Surrogate-model predictions

{"formula": "orthorhombic disilicon dinitride oxide (Si₂N₂O)", "sg": "No. 36", "case": "Hf–Cr complex (Hf_Si–Crᵢ)", "xc": "ML-HSE06", "binding energy (positive if they attract) (Hf_Si(0) + Cr_i(+2) → Hf_Si–Cr_i(+2)) [eV]": 0.46}
{"formula": "c-silicon", "case": "In–Zn complex (In_Si–Zn_Si)", "xc": "surrogate HSE06", "binding energy (positive if they attract) (In_Si(0) + Zn_Si(+1) → In_Si–Zn_Si(+1)) [eV]": 1.47}
{"formula": "zinc-blende gallium arsenide", "case": "diffusion of interstitial Nb, singly positive", "xc": "surrogate r2SCAN", "migration barrier [eV]": 1.48}
{"formula": "HfO2", "sg": "Pca21", "case": "Se on O's site next to a vacancy of O", "xc": "ML-estimated HSE06", "binding energy (positive if they attract) (Se_O(+4) + v_O(+2) → Se_O–v_O(+6)) [eV]": -0.53}
{"formula": "beta-silicon nitride", "sg": "No. 176", "case": "Hf–La complex (Hf_Si–La_Si)", "xc": "ML-HSE06", "remark": "shallow levels aren't counted", "transition level above valence band (-1/-2) [eV]": 5.02}
{"formula": "cubic magnesium oxide (MgO)", "sg": "No. 225", "case": "Al–C complex (Al_Mg–C_Mg)", "xc": "surrogate HSE06", "binding energy (positive if they attract) (between neutral defects) [eV]": 1.96}
{"formula": "wurtzite gallium nitride", "case": "Li–Nb complex (Li_Ga–Nb_Ga)", "xc": "ML-predicted HSE06", "remark": "shallow levels aren't counted", "transition level above valence band (0/-1) [eV]": 3.04}
{"formula": "diamond (carbon)", "case": "La–Mg complex (La_C–Mg_C)", "xc": "estimated HSE06", "remark": "shallow levels aren't counted", "transition level above valence band (+1/0) [eV]": 2.1}